Predictions of a model fitted to DFT for real and hypothetical materials.

We ran ML-r2SCAN+rVV10 with HSE06 band edges on P4/nmm BaHBr(001) deposited on Aea2 Si2CN4(100) and found that its electron barrier from Si2CN4 into BaHBr is -1.03 eV.